| Formula | Space group | Method | Remark | Result |
|---|---|---|---|---|
| Ni2BiTe2 (2L) | - | ML-r²SCAN+rVV10 | this method failed a lab check | interlayer separation energy 0.443 J/m^2 |
| Ba3La3In7Sb3Se8S6 | R-3m | ML-r²SCAN+rVV10 | - | estimated bandgap 0.00 eV |
| non-crystalline Ta13B41C22H24 (at.%, ρ = 2.004 g/cm³) | - | ML-r²SCAN+rVV10 | a learned potential made the glass | modulus of elasticity 179 GPa |
| (Sn,Dy)Ox-inserted amorphous SiO2/HfO2 (inserted cations: 75% Sn, 25% Dy) | - | ML-DFT-r2SCAN | a learned potential made the glass; this method failed a lab check; the HfO2 is largely crystalline | ΔVT -0.101 V |
| SiGe (Ge fraction 0.03125)/Si0.0625Ge0.84375Sn0.09375 interface on a (001) Ge0.9Sn0.1 substrate | - | ML-HSE06 + spin-orbit coupling | this method failed a lab check | ΔEc (Si0.0625Ge0.84375Sn0.09375 relative to Si0.96875Ge0.03125) 0.69 eV |
| ordered Ga0.5Al0.5Se | P-6m2 | ML-DFT-r2SCAN | - | CBM effective mass 0.47 m0 |
| amorphous S65Ta30In5 oxide | - | ML-r²SCAN+rVV10 | a learned potential made the glass | energy of formation ΔEf -2.15 eV/atom |
| non-crystalline GeO2–B2O3–SiO2 (59.4 mol% GeO2, 29 mol% B2O3, 11.6 mol% SiO2) | - | ML-r²SCAN with HSE06's shift | a learned potential made the glass; this method failed a lab check | estimated optical gap E_opt from Tauc extrapolation 5.82 eV |
| Rh(111) on top of orthorhombic perovskite-structured NaTaO3(001) | - | ML-r²SCAN+rVV10 with HSE06 band edges | - | n-type SBH 0.68 eV |
| K3SnBr6 | R-3 | ML-r²SCAN+rVV10 | - | formation energy per atom -1.49 eV/atom |
| Zr2Sc4Al2AgN9 | Cmc21 | ML-r²SCAN, averaged at 300 K, over all directions | - | average effective mass of holes 0.97 m0 |
| ScVSbO6 | C2/c | ML-r²SCAN+U and HSE06 | - | electronic dielectric constant 4.70 |